Estimated by a model fitted to DFT

ML-predicted r²SCAN+rVV10 gives P63/mmc WB2(0001) on Cmcm AgCuS(001) (remark: this method failed a lab check: work of separation) a work of separation of 3.5 J/m².

ML-predicted r²SCAN+rVV10 gives Fd-3m HfMo2(100) on I4/mmm In(001) a work of separation of 3.1 J/m².

ML-predicted r²SCAN+rVV10 gives CoSi2 (111) with a TbHg (110) overlayer a work of separation of 2.6 J/m².

ML-predicted r²SCAN+rVV10 predicts that c-BN (110) with a Nb3Se4 (10-10) overlayer (remark: this method failed a lab check: work of separation) has a work of separation of 1.2 J/m².